Properties predicted by machine learning for known or invented materials (not simulated directly):

crystal	space group	case	method	remark	result
Cu2CdGeTeSe3	Cm	V on Cu's site, in the growth that favours it most	ML-r2SCAN+rVV10 with HSE06 band edges	further charges may be stable	defect formation energy E^f for a mid-gap Fermi level 1.71 eV
BaPa2O6	Cmc21	Pa vacancy, in the growth that favours it most	ML-r2SCAN with HSE06 band edges	further charges may be stable	defect formation energy E^f for a mid-gap Fermi level 4.09 eV
O20 Sn3 Ti7	Cmmm, no. 65	Ni_{Sn}	an ML model of the study of a defect (r2SCAN, against HSE06's band edges)	further charges may be stable	defect formation energy at mid-gap under the most favorable growth conditions 0.83 eV
Ca3HfZr2N6	C2/m	La on Ca's site, in the growth that favours it most	ML-r2SCAN with HSE06 band edges	further charges may be stable	defect formation energy E^f for a mid-gap Fermi level -0.68 eV
CaO	P63/mmc	interstitial Li	an ML model of the study of a defect (r2SCAN, against HSE06's band edges)	further charges may be stable	defect formation energy at mid-gap under the most favorable growth conditions 0.78 eV
Hg7ZnTe8	F-43m	Sb on Te's site	an ML model of the study of a defect (r2SCAN+rVV10, against HSE06's band edges)	further charges may be stable	defect formation energy at mid-gap under the most favorable growth conditions 0.66 eV
Ge3 Ir2 Te3	R3̄, no. 148	Hᵢ	an ML model of the study of a defect (r2SCAN, against HSE06's band edges)	further charges may be stable	defect formation energy at mid-gap under the most favorable growth conditions 1.33 eV
calcium molybdate	I4₁/a, no. 88	Ta_{Mo}, in the growth that favours it most	ML-r2SCAN with HSE06 band edges	further charges may be stable	defect formation energy E^f for a mid-gap Fermi level 1.15 eV
monocalcium aluminate	Fd3̄m, no. 227	Tm_{Ca}, in the growth that favours it most	ML-r2SCAN+rVV10 with HSE06 band edges	further charges may be stable	defect formation energy E^f for a mid-gap Fermi level -0.91 eV
lithium indium telluride	I4̄2d, no. 122	In_{Li}, in the growth that favours it most	ML-r2SCAN+rVV10 with HSE06 band edges	further charges may be stable	defect formation energy E^f for a mid-gap Fermi level 0.62 eV
calcium zirconium borate	R3̄, no. 148	V_{Ca}, in the growth that favours it most	ML-r2SCAN with HSE06 band edges	further charges may be stable	defect formation energy E^f for a mid-gap Fermi level 1.35 eV
Ag2 Ge1 Se4 Zn1	I4̄, no. 82	P_{Ge}, in the growth that favours it most	ML-r2SCAN with HSE06 band edges	further charges may be stable	defect formation energy E^f for a mid-gap Fermi level 0.60 eV
In2 O11 Si4	P1̄, no. 2	Pdᵢ	an ML model of the study of a defect (r2SCAN+rVV10, against HSE06's band edges)	further charges may be stable	defect formation energy at mid-gap under the most favorable growth conditions 2.29 eV
Al2 Hg2 Se5	P3̄m1, no. 164	Se_{Al}, in the growth that favours it most	ML-r2SCAN+rVV10 with HSE06 band edges	further charges may be stable	defect formation energy E^f for a mid-gap Fermi level 0.85 eV
GaN	P63mc	Ca on Ga's site	an ML model of the study of a defect (r2SCAN, against HSE06's band edges, with one trapped carrier's self-interaction removed)	further charges may be stable	defect formation energy at mid-gap under the most favorable growth conditions 2.38 eV
As2 O9 W2	Pbcn, no. 60	Cl_{O}, in the growth that favours it most	ML-r2SCAN with HSE06 band edges	further charges may be stable	defect formation energy E^f for a mid-gap Fermi level 0.45 eV